Estimates, from a fitted model

For each compound: ML-estimated elastic constant C12 [gigapascals]; ML-estimated average atomic volume [Å³]
Mn5B3, 114 9.19
Rb2AgBiCl6, 20.9 30.5
In2Te0.97S0.03, 20.4 29.5
Mn2Ge, 74 13.61
Au0.8Zn0.2, 132 16.35
Zr0.07Gd0.93, 24.8 32.5
CdNi3, 117 12.91
LaNi4.1Mn0.8645Fe0.0455, 96 14.92
Mn3Ge4O11, 124 11.02
Mo5GeB2 (I4/mcm), 163 12.70
Ti0.3Ni1.7, 146 11.49